Rough figures, taken from calculations and perturbed at random

With approximate hybrid DFT (HSE06), we obtain for the fluorine-vacancy pair (F_O–V_O) in bixbyite Sc2O3 a pair binding energy for neutral defects (energy cost of separating the pair) of 0.48 eV.
Calculations on the titanium-vacancy pair (Ti_In–V_O) in c-In2O3 with approximate hybrid DFT (HSE06) yield a pair binding energy for (Ti_In-V_O)^{•••} formed from Ti_In^{•} + V_O^{••} (energy cost of separating the pair) of -0.4 eV.